Estimated by a model fitted to DFT

At the ML-predicted r2SCAN+rVV10 level, R-3m Sb(01-15) on Pm-3m YZn(111) shows an interfacial work of separation of 2.51 J/m^2.
According to ML-predicted r2SCAN+rVV10, Fm-3m Th(100) on I4/m Hf5Te4(110) has an interfacial work of separation of 1.74 J/m^2.
At the ML-predicted r2SCAN+rVV10 level, the orthorhombic Y4C5(010)/tetragonal copper dialuminide (211) interface shows an interfacial work of separation of 2.64 J/m^2.
At the ML-predicted r2SCAN+rVV10 level, the trigonal IrGe4(0001)/hexagonal magnesium(10-11) interface shows an interfacial work of separation of 2.14 J/m^2.
According to ML-predicted r2SCAN+rVV10, thallium(0001) on ditungsten boride (101) (CuAl2 structure) (remark: this method has passed no lab check, and failed one on pairs that react) has an interfacial work of separation of 2.03 J/m^2.
According to ML-predicted r2SCAN+rVV10, the cubic cobalt aluminide (100)/cubic SrPd2(100) interface has an interfacial work of separation of 3.58 J/m^2.
According to ML-predicted r2SCAN+rVV10, aluminum(001) on tantalum carbide (001) (rock salt structure) (remark: this method has passed no lab check, and failed one on pairs that react) has an interfacial work of separation of 1.73 J/m^2.
According to ML-predicted r2SCAN+rVV10, the hexagonal SrAg5(10-10)/tin selenide (111) [Cmcm] interface (remark: this method failed a lab check: work of separation) has an interfacial work of separation of 1.26 J/m^2.
At the ML-predicted r2SCAN+rVV10 level, the α-GaF3(10-14)/silica(100) [I-42d] interface shows an interfacial work of separation of 2.19 J/m^2.
At the ML-predicted r2SCAN+rVV10 level, rhodium(001) on magnesium oxide (001) (rock salt structure) (remark: this method failed a lab check: a work of adhesion's change between two substrates) shows an interfacial work of separation of 1.18 J/m^2.
According to ML-predicted r2SCAN+rVV10, the tetragonal calcium molybdate (001)/rhombohedral uranyl fluoride (0001) interface has an interfacial work of separation of 0.29 J/m^2.
At the ML-predicted r2SCAN+rVV10 level, R-3m Bi(0001) on P-3m1 NiTe2(0001) shows an interfacial work of separation of 0.43 J/m^2.